# Approximate values from a learned model for real and hypothetical materials

At the ML-HSE06 level, Ba21Si3Ni12Ge7Sb22 in C2/m shows a heat of formation of -0.84 eV/atom.
According to ML-r2SCAN+rVV10, Sc4SbTe3 in I4/mmm has a heat of formation of -1.29 eV/atom.